Machine-learning estimates for real and hypothetical materials (not simulated directly).

ML-HSE06+SOC run on junction between SiGe (Ge fraction 0.90625) and GaAs, (001) orientation, at the in-plane lattice constant of Ge finished: estimated bandgap of Si0.09375Ge0.90625 = 0.78 eV
ML-r2SCAN run on rhombohedral RbPbAt3 (R3c) finished: position of the strongest infrared absorption band = 63 cm^-1
ML-r²SCAN+U+rVV10 run on tetragonal Ti2NiO3Se (P4/nmm) finished: opaque-surface solar absorptance α_sol = 64.3 %
ML-r2SCAN run on orthorhombic SrSnSe3 (strontium tin selenide) (Pnma) finished: estimated SOC-corrected band gap = 0.40 eV
ML-r²SCAN+U+rVV10 run on trigonal Fr2LiNiBr6 (francium lithium nickel bromide) (P-3m1) finished: DOS spin polarization at EF = 99 %
ML-r2SCAN run on orthorhombic Cs2NaYSb2 (cesium sodium yttrium antimonide) (Ibam) finished: r2SCAN band gap without spin-orbit coupling = 1.54 eV
ML-PBEsol run on orthorhombic LiHf2N3 (lithium hafnium nitride) (Immm) finished: estimated smallest direct band-gap energy Eg,dir = 1.07 eV
ML-r²SCAN+rVV10 run on tetragonal BaZrCuHgSe4 (P4/nmm) finished: maximum spin moment within an atomic sphere = 0.31 μ_B